Surrogate-model predictions for possibly hypothetical materials (not simulated directly)

F vacancy in SrNbF7 in P21/m was studied in ML-r2SCAN with HSE06 band edges (remark: further charges may be stable), where its transition level ε(1+/0) measured from the VBM equals 5.28 eV.

largely disordered PbTl deposited on amorphous Al2O3 was studied in ML-DFT-r2SCAN (remark: a learned potential made the glass; this method failed a lab check), where its metal gate effective work function equals 3.90 eV.

a LaAlO3/LaAlO3 heterostructure, (001) orientation, at the in-plane lattice constant of AgNbO3 was studied in an ML model of a dielectric-dependent hybrid+SOC (remark: this method failed a lab check), where its VBO (first layer − the second layer) equals 0.03 eV.

a bilayer of CoCl2 was studied in ML-r2SCAN+rVV10 (remark: this method failed a lab check), where its work of adhesion equals 0.207 J/m².

melt-quenched amorphous 52TiO2–32ZrO2–16GeO2 (mol%) was studied in ML-r2SCAN with HSE06's shift (remark: a learned potential made the glass; this method failed a lab check), where its estimated optical band gap (Tauc) equals 4.24 eV.

Within ML-r2SCAN with HSE06's shift, melt-quenched amorphous 91.9HfO2–8.1B2O3 (mol%) (remark: a learned potential made the glass; this method failed a lab check) is found to have an estimated optical band gap (Tauc) of 5.53 eV.

Within ML-r2SCAN+rVV10, barium rhodium antimonide (BaRh2Sb) in R-3m, rhombohedral is found to have a G of 28.8 GPa.

cadmium indium chromium telluride (CdInCrTe4) in Imma, orthorhombic was studied in ML-DFT-r2SCAN, where its compression modulus equals 48.8 GPa.